Estimated by a model fitted to DFT

We ran ML-estimated DFT-HSE06 on substitutional indium complexed with an iron interstitial (In_{Ge}–Fe_{i}) in Ge and found that its pairing energy (> 0 is attractive) for Fermi level at the valence band maximum is 0.47 eV.
We ran ML-DFT-HSE06 on a nitrogen dopant on an oxygen site complexed with a lithium interstitial (N_{O}–Li_{i}) in MgO (remark: shallow levels aren't counted) and found that its transition level ε(+1/0) measured down from the CBM is 4.7 eV.
When a phosphorus dopant on an oxygen site complexed with a copper interstitial (P_{O}–Cu_{i}) in monoclinic HfO2 (P21/c) is calculated with estimated DFT-HSE06, the pairing energy (> 0 is attractive) for P_{O}^{••} + Cu_{i}^{••} ⇌ (P_{O}-Cu_{i})^{••••} is 0.11 eV.
We ran ML-estimated DFT-HSE06 on a tungsten dopant on a titanium site complexed with an iron interstitial (W_{Ti}–Fe_{i}) in rutile (TiO2) (remark: shallow levels aren't counted) and found that its transition level ε(+1/0) measured from the VBM is 3.12 eV.
When a manganese dopant on a hafnium site complexed with a scandium dopant on a hafnium site (MnHf–ScHf) in zircon-type HfSiO4 is calculated with ML-DFT-HSE06 (remark: shallow levels aren't counted), the transition level ε(+2/+1) measured from the VBM is 0.21 eV.
When diffusion of silicon-site vanadium via silicon vacancies in 3C-SiC (neutral) is calculated with ML-estimated DFT-r2SCAN, the migration barrier is 4.54 eV.
When a selenium dopant on a nitrogen site complexed with a tin dopant on a silicon site (SeN–SnSi) in sinoite (Si2N2O) is calculated with ML-estimated DFT-HSE06, the pairing energy (> 0 is attractive) for Se_{N}′ + Sn_{Si}^{×} ⇌ (Se_{N}-Sn_{Si})′ is 2.19 eV.
When F on As's site next to La on Ga's site in zinc-blende GaAs (F-43m) is calculated with estimated DFT-HSE06 (remark: shallow levels aren't counted), the transition level ε(0/-2) measured from the VBM is 1.26 eV.
When Ca on In's site next to a vacancy of In in zinc-blende InP (F-43m) is calculated with ML-DFT-HSE06 (remark: shallow levels aren't counted), the transition level ε(-1/-2) measured from the VBM is 1.02 eV.
When a carbon dopant on an oxygen site complexed with a rhenium dopant on an aluminum site (CO–ReAl) in theta-Al2O3 is calculated with ML-estimated DFT-HSE06, the pairing energy (> 0 is attractive) for C_{O}^{×} + Re_{Al}^{•} ⇌ (C_{O}-Re_{Al})^{•} is 1.72 eV.
We ran estimated DFT-HSE06 on an aluminum dopant on a gallium site complexed with a hafnium dopant on a gallium site (AlGa–HfGa) in GaN and found that its pairing energy (> 0 is attractive) for Al_{Ga}^{×} + Hf_{Ga}^{•} ⇌ (Al_{Ga}-Hf_{Ga})^{•} is 0.02 eV.
We ran ML-DFT-HSE06 on an iron dopant on a gallium site complexed with a molybdenum dopant on a gallium site (FeGa–MoGa) in monoclinic Ga2O3 and found that its pairing energy (> 0 is attractive) for Fe_{Ga}^{×} + Mo_{Ga}^{×} ⇌ (Fe_{Ga}-Mo_{Ga})^{×} is 0.1 eV.
We ran estimated DFT-HSE06 on a niobium dopant on a silicon site complexed with a zinc dopant on a silicon site (NbSi–ZnSi) in α-quartz SiO2 (P3221) and found that its pairing energy (> 0 is attractive) for Nb_{Si}^{•} + Zn_{Si}′ ⇌ (Nb_{Si}-Zn_{Si})^{×} is 1.6 eV.
We ran estimated DFT-HSE06 on a strontium dopant on a hafnium site complexed with a strontium dopant on a zirconium site (SrHf–SrZr) in ordered Hf0.5Zr0.5O2 (Pc) (long-range-ordered alloy) and found that its pairing energy (> 0 is attractive) for neutral pair from neutral constituents is 0.89 eV.
When a molybdenum dopant on an aluminum site complexed with a hydrogen interstitial (Mo_{Al}–H_{i}) in rhombohedral LaAlO3 is calculated with ML-estimated DFT-HSE06, the pairing energy (> 0 is attractive) for Fermi level at the conduction band minimum is 0.48 eV.
We ran ML-predicted DFT-HSE06 on substitutional antimony complexed with a nitrogen interstitial (Sb_{C}–N_{i}) in C (Fd-3m) and found that its pairing energy (> 0 is attractive) for neutral pair from neutral constituents is 3.59 eV.
When diffusion of zinc-site yttrium via zinc vacancies in zincblende ZnS (-1 charge state) is calculated with surrogate DFT-r2SCAN, the migration barrier is 1.71 eV.
When carbon diffusing interstitially in α-quartz GeO2 (+4 charge state) is calculated with surrogate DFT-r2SCAN, the migration barrier is 1.4 eV.
When substitutional sulfur complexed with an iron interstitial (S_{Si}–Fe_{i}) in Si is calculated with surrogate DFT-HSE06 (remark: shallow levels aren't counted), the transition level ε(+2/+1) measured from the VBM is 0.32 eV.
We ran ML-predicted DFT-HSE06 on a chlorine dopant on an oxygen site complexed with a fluorine interstitial (Cl_{O}–F_{i}) in ZrSiO4 (I41/amd) and found that its pairing energy (> 0 is attractive) for Cl_{O}^{•} + F_{i}^{•} ⇌ (Cl_{O}-F_{i})^{••} is 0.9 eV.
When a lithium dopant on an indium site complexed with a potassium interstitial (Li_{In}–K_{i}) in bixbyite In2O3 (Ia-3) is calculated with ML-predicted DFT-HSE06, the pairing energy (> 0 is attractive) for Fermi level at the conduction band minimum is 1.49 eV.
When diffusion of silver-site niobium via silver vacancies in Ag is calculated with ML-DFT-r2SCAN, the migration barrier is 0.64 eV.
We ran estimated DFT-HSE06 on a tellurium dopant on an oxygen site complexed with an oxygen vacancy (TeO–VO) in bixbyite Sc2O3 and found that its pairing energy (> 0 is attractive) for neutral pair from neutral constituents is 0.89 eV.
We ran ML-predicted DFT-r2SCAN on Sr migration by the interstitial mechanism in GaSb (F-43m) (zinc-blende, charge +2) and found that its migration barrier is 1.33 eV.